# Estimates from a network trained on simulations for possibly hypothetical materials (not simulated directly)

We ran ML-r2SCAN on Ag7 Au9 Fe6 Zn12 (P-1) and found that its elastic shear modulus is 29.1 GPa.
We ran ML-HSE06 with spin–orbit coupling on an In₀.₃₇₅Al₀.₅Ga₀.₁₂₅As/InAs heterostructure, strained to InP (110) (remark: this method failed a lab check) and found that its VBO (first layer − the second layer) is -0.42 eV.
When La4ZnTe3 (Pm-3m) is calculated with ML-r2SCAN+rVV10, the elastic shear modulus is 28.2 GPa.
We ran ML-r2SCAN on B2 H1 O9 P2 Tl1 (Cm) and found that its conduction-band effective mass is 0.95 m₀.
We ran ML-r2SCAN+rVV10 on SrTiSb2 (R-3m) and found that its plasma energy is 2.47 eV.
We ran ML-r2SCAN+rVV10 with HSE06 band edges on LiZnP(110) (F-43m) covered by FeSn(10-10) (P6/mmm) (remark: this method failed a lab check) and found that its electron Schottky barrier is 0.99 eV.
We ran ML-r2SCAN+rVV10 on Ag1 As1 Sr1 (C2/m) (T = 300 K) and found that its isotopically pure lattice thermal conductivity is 1.50 W m-1 K-1.
When a (121)-oriented surface of Ca6 Ge1 O2 Pb1 (Cmcm) is calculated with an ML model of the study of adsorption in HSE06+D4 (starting from r2SCAN's structures), the CO adsorption energy (HSE06+D4) is -1.18 eV.
When 1L WS₂ covered by a-YO₁.₀₉N₀.₂₇ is calculated with ML-r2SCAN with hybrid band edges (remark: a learned potential made the glass; this method failed a lab check), the conduction band offset (CBO, barrier for electrons) is 2.60 eV.
When Bi(0001) on a PbWO₄(101) substrate is calculated with ML-r2SCAN+rVV10 with HSE06 band edges, the electron Schottky barrier is 2.06 eV.
We ran ML-r2SCAN+rVV10 on amorphous 55.4TiO₂–35.9ZrO₂–8.7Nb₂O₅ (mol%) (remark: a learned potential made the glass) and found that its density is 4.63 g/cm³.
We ran ML-r2SCAN on Mg3 N10 Ti3 W2 (P6₃/mmc) and found that its elastic shear modulus is 102 GPa.
We ran an ML model of an optimally tuned hybrid with spin-orbit coupling on In2 O5 Sn1 (Pnma) and found that its predicted band gap is 3.09 eV.
We ran ML-r2SCAN+rVV10 on Sc2CS (R-3m) (remark: without LO-TO splitting) and found that its ω_max(Γ) is 559 1/cm.
We ran ML-r2SCAN+D3 on amorphous Ge39As4Te57 (remark: a learned potential made the glass) and found that its ΔEf is 0.06 eV atom⁻¹.
When As1 Nb7 O28 Sn8 (R3m) is calculated with ML-HSE06, the electronic contribution to the dielectric constant is 5.04.